Task: estimate the ML-HSE result for MnThBr<sub>6</sub> [No. 162].
Answer: ε<sub>∞</sub> 3.52

Task: estimate the ML-r²SCAN result for Zn<sub>2</sub>PtO<sub>4</sub> [No. 65].
Answer: ε<sub>∞</sub> 5.46

Q: What does ML-r²SCAN give for Sr<sub>3</sub>HfTiGeO<sub>9</sub> [No. 156]?
A: The ε<sub>∞</sub> is 4.49.

Task: estimate the ML-HSE result for VSiO<sub>3</sub> [No. 15].
Answer: ε<sub>∞</sub> 3.38